Learned estimates of DFT results for possibly hypothetical materials.

crystal	symmetry	system	theory	remark	result
TiAg<sub>2</sub>Tl<sub>2</sub>S<sub>4</sub>	I-42m	-	ML-r2SCAN+rVV10	-	hole mass 1.02 m_e
TiMg<sub>3</sub>BaN<sub>4</sub>	Cm	germanium substituting for nitrogen	ML-r2SCAN with HSE06 band edges	further charges may be stable	transition level above valence band (0/-1) 1.78 eV
MoSn<sub>2</sub>BeNa	P-3m1	-	ML-r²SCAN	-	predicted band gap 0.00 eV
GaAs<sub>1−x</sub>Sb<sub>x</sub> (x = 0.25)/GaAs heterojunction (substrate: AlAs<sub>0.75</sub>P<sub>0.25</sub>(001))	-	-	ML-HSE06 with spin–orbit coupling	this method failed a lab check	hole barrier from the first layer into the second 0.41 eV
Y3NbTe	C2/m	-	ML-r²SCAN	-	energy of formation -0.53 eV per atom
a-Zn<sub>24.5</sub>Si<sub>17</sub>O<sub>58.5</sub>	-	-	ML-r²SCAN	a learned potential made the glass	static dielectric constant 8.3
Nb<sub>4</sub>Ta<sub>11</sub>B<sub>20</sub>(1 0 0) surface	Immm	-	an ML model of the study of adsorption in HSE06+D4 (starting from r2SCAN's structures)	-	adsorption energy of OH by HSE06+D4 -1.73 eV
LaBa<sub>3</sub>S<sub>4</sub>	Cmmm	-	ML-r2SCAN+rVV10	-	bulk modulus 55 GPa
PdAs<sub>2</sub>O<sub>6</sub>(5 1 0) surface	C2/m	from the bulk band edges	ML-HSE06	-	ionization potential 8.20 eV
c-BN(001) covered by Sc<sub>3</sub>FeC<sub>4</sub>	-	-	ML-r²SCAN	-	interface energy 2.36 J/m²
Au<sub>8</sub>Cu<sub>21</sub>GaMg<sub>28</sub>	R-3m	-	ML-r²SCAN	-	bulk modulus 80 GPa
Pt<sub>6</sub>IrNi<sub>3</sub>Cu<sub>2</sub>	R-3m	-	ML-r²SCAN	-	bulk modulus 236 GPa